Crystal & Space group & Case & Functional & Surface energy [J/m2] \\
\hline
francium potassium indium fluoride Fr2KInF6 & Fm-3m & (1 1 0) slab & ML-DFT (r2SCAN) & 0.4 \\
SmMnSbO (1 1 2) & P4/nmm & - & ML-DFT (r2SCAN) & 0.9 \\
intermetallic NiCoAl (3 3 1) & F-43m & - & ML-DFT (r2SCAN) & 2.1 \\
PaAsO5 (1 0 -2) & C2/c & - & ML-DFT (r2SCAN) & 0.7 \\